Machine-learning estimates, not calculations

Q: What does ML-predicted HSE06 give for a vacancy left by a missing Si atom paired with Be at a site normally held by Si at nearest-neighbour distance in Si-I (remark: shallow levels aren't counted)?
A: The position of the 0/-1 level above the VBM is 0.62 eV.